Surrogate-model predictions

[ML-estimated HSE06] monoclinic HfO2, substitutional Sr on the Hf site and the As-on-O substitution on neighbouring sites: fixed-charge binding energy (q = -3) = -0.32 eV
[estimated HSE06] monoclinic ZrO2, Hf substituting for Zr paired with substitutional W on the Zr sublattice: binding energy (positive if they attract) (Fermi level at the conduction band's bottom) = -0.02 eV
[estimated HSE06] 4H-SiC, Si interstitial beside a Co_i interstitial: binding energy evaluated at mid-gap = 0.35 eV
[ML-estimated HSE06] diamond cubic Si in Fd-3m, Cu at an interstitial site in the first coordination shell of one N atom in an interstitial position (remark: shallow levels aren't counted): +1/0 charge-state transition energy above the VBM = 0.14 eV
[ML-estimated HSE06] Al2O3 in C2/m, Mo on interstitial sites [+1], θ-phase: migration energy = 0.67 eV
[ML-estimated HSE06] beta-Ga2O3 in C2/m, nearest-neighbour pair of substitutional Ge on the Ga site and an extra Be atom between lattice sites: energy gain upon Ge_Ga(+1) + Be_i(+2) → Ge_Ga–Be_i(+3) = -0.7 eV
[ML-HSE06] Hf0.5Zr0.5O2 in hafnia's polar orthorhombic form, with Hf and Zr in alternate (001) planes, complex of one Na atom in place of a host Hf atom and a single La atom replacing Hf at nearest-neighbour separation: binding energy (positive if they attract) (La_Hf(+1) + Na_Hf(+1) → La_Hf–Na_Hf(+2)) = 0.61 eV
[ML-predicted HSE06] bixbyite In2O3, sulfur on the oxygen site next to a hydrogen atom at an interstitial site (remark: shallow levels aren't counted): energy of the +3/+1 transition above the valence band top = 1.24 eV
[ML-estimated HSE06] zinc-blende BN, C substituting for N paired with La on the B site: reaction energy gain for C_N(+1) + La_B(+2) → C_N–La_B(+3) = 1.88 eV
[ML-predicted HSE06] hexagonal GaN, defect pair of Ga-site Zn and interstitial vanadium: binding energy E_b (positive if bound) for neutral pair from neutral constituents = 3.57 eV
[ML-predicted HSE06] α-quartz SiO2, first-neighbour pair formed by the K-on-Si substitution and one Cu atom in an interstitial position (remark: shallow levels aren't counted): ε(+2/+1) referenced to the valence band edge = 0.13 eV